Estimates, from a fitted model

# ML-estimated α_L [×10⁻⁶ K⁻¹]; ML-estimated point of fusion [kelvin]; ML-estimated polycrystalline bulk modulus [GPa]; ML-estimated total thermal conductivity [W/(m K)]; ML-estimated volume per atom [Å³]
Sc3Ge2 = 12.2, 2154, 92, 3.29, 20
As3 K6 O9 Y1 = 25.1, 1084, 34.2, 1.12, 18.6
K1 S1 Se2 = 32.7, 582, 15.8, 0.96, 29
Ca7 Mo1 O11 Pt1 = 13.6, 1950, 115, 2.14, 13.1
Ni0.99Pd0.01Si2.33 = 10.8, 1388, 153, 51, 13.5
Mo2 S8 Zr1 = 12.9, 1066, 25.5, 2.16, 23
Li8Ga2SiO9 = 15.2, 1495, 87, 3.53, 9.7
SrAlSbF8 = 16.8, 854, 39.1, 1.01, 14.3
Pr24 Si136 = 7.9, 1264, 90, 10.4, 20
C1 Co1 Ge8 Zr12 = 9.8, 2181, 137, 6.2, 18.1
Fe2 O4 Pb1 = 9.7, 1464, 72, 3.53, 14.2
Ba3 Mg1 O1 = 20.1, 1032, 24.7, 5.1, 36
Ag1 Co1 O6 Te2 = 14.0, 1036, 67, 1.27, 13.6
Ge1 Ni1 O3 = 9.0, 1886, 203, 9.7, 9.8
TlSmSe2 = 15.2, 1507, 40.0, 1.04, 29
Fe1 O4 Si1 = 8.5, 1386, 80, 6.5, 11.5